A native N interstitial (N(i)) in TlAlN2 (No. 26) was studied in ML-r²SCAN with HSE06 band edges (remark: further charges may be stable), where its (0/-1) charge transition level above the VBM equals 1.56 eV.
Within ML-DD-RSH-CAM, a Mn-on-Ba substitution (Mn(Ba)) in barium tetragermanate-type BaSi4O9 (No. 150) (remark: further charges may be stable) is found to have a (0/-1) charge transition level above the VBM of 6.02 eV.
Within ML-r²SCAN+rVV10 with HSE06 band edges, a Li-on-Zn substitution (Li(Zn)) in kesterite AgCuZnSnSe4 (remark: further charges may be stable) is found to have a (0/-1) charge transition level above the VBM of 0.03 eV.
A N-on-O substitution (N(O)) in MgPt3O6 (No. 65) was studied in ML-r²SCAN with HSE06 band edges (remark: further charges may be stable), where its (0/-1) charge transition level above the VBM equals 0.34 eV.
Within ML-r²SCAN with HSE06 band edges, a K-on-Ba substitution (K(Ba)) in BaHg2MgSi2O8 (No. 164) (remark: further charges may be stable) is found to have a (0/-1) charge transition level above the VBM of 0.88 eV.
A F-on-O substitution (F(O)) in indium borate (No. 167) was studied in ML-r²SCAN with HSE06 band edges (remark: further charges may be stable), where its (0/-1) charge transition level above the VBM equals 4.54 eV.
Within ML-r²SCAN+rVV10 with HSE06 band edges, a vacancy on the H sublattice (V(H)) in RhBr·2H2O (No. 14) (remark: further charges may be stable) is found to have a (0/-1) charge transition level above the VBM of 1.31 eV.
Ga on the Ti site (Ga(Ti)) in Ga4TiO8 (No. 12) was studied in ML-r²SCAN with HSE06 band edges (remark: further charges may be stable), where its (0/-1) charge transition level above the VBM equals 1.24 eV.
Within ML-DD-RSH-CAM, a Se-on-As substitution (Se(As)) in MgAs4 (No. 92) (remark: further charges may be stable) is found to have a (0/-1) charge transition level above the VBM of 1.38 eV.
Within ML-DD-RSH-CAM, a vacancy on the O sublattice (V(O)) in bismuth sulfate (No. 15) (remark: further charges may be stable) is found to have a (0/-1) charge transition level above the VBM of 5.65 eV.
A Li-on-Sr substitution (Li(Sr)) in SrLaSbTe (No. 160) was studied in ML-DD-RSH-CAM (remark: further charges may be stable), where its (0/-1) charge transition level above the VBM equals 0.00 eV.
Interstitial H in Mg2V2O7 (P-1) was studied in ML-HSE06 (remark: further charges may be stable), where its (0/-1) charge transition level above the VBM equals 4.01 eV.
Within ML-r²SCAN+rVV10 with HSE06 band edges, S on Sb's site in RbSb2 (C2/m) (remark: further charges may be stable) is found to have a (0/-1) charge transition level above the VBM of 0.31 eV.
Within ML-HSE06, a vacancy on the Ca sublattice (V(Ca)) in K2Ca6Sn4O15 (No. 13) (remark: further charges may be stable) is found to have a (0/-1) charge transition level above the VBM of 0.98 eV.
Within ML-r²SCAN with HSE06 band edges, a F-on-O substitution (F(O)) in strontium selenate (No. 62) (remark: further charges may be stable) is found to have a (0/-1) charge transition level above the VBM of 2.82 eV.
Within ML-r²SCAN with HSE06 band edges, B vacancy in Ag3BS3 (R-3c) (remark: further charges may be stable) is found to have a (0/-1) charge transition level above the VBM of 0.82 eV.
A Pd-on-Zn substitution (Pd(Zn)) in trirutile zinc tantalate was studied in ML-r²SCAN with HSE06 band edges (remark: further charges may be stable), where its (0/-1) charge transition level above the VBM equals 3.65 eV.
An As-on-O substitution (As(O)) in scandium molybdate (No. 60) was studied in ML-HSE06 (remark: further charges may be stable), where its (0/-1) charge transition level above the VBM equals 3.67 eV.
A vacancy on the Nb sublattice (V(Nb)) in ZnPbNb2O8 (No. 3) was studied in ML-HSE06 (remark: further charges may be stable), where its (0/-1) charge transition level above the VBM equals 1.81 eV.
N on Sr's site in Sr(NO3)2 (Fdd2) was studied in ML-DD-RSH-CAM (remark: further charges may be stable), where its (0/-1) charge transition level above the VBM equals 5.71 eV.
Within ML-HSE06, Cd on the Dy site (Cd(Dy)) in spinel Dy2CdS4 (remark: further charges may be stable; 4f levels left out) is found to have a (0/-1) charge transition level above the VBM of 0.31 eV.
Within ML-r²SCAN with HSE06 band edges, As on the Be site (As(Be)) in Mn2BeAs2 (No. 137) (remark: further charges may be stable) is found to have a (0/-1) charge transition level above the VBM of 0.69 eV.
A Ce-on-Na substitution (Ce(Na)) in Rb3NaFe2W2O11 (No. 164) was studied in ML-r²SCAN with HSE06 band edges (remark: further charges may be stable), where its (0/-1) charge transition level above the VBM equals 3.99 eV.
Within ML-DD-RSH-CAM, Si on Zr's site in Ba3Zr2O7 (I4/mmm) (remark: further charges may be stable) is found to have a (0/-1) charge transition level above the VBM of 5.43 eV.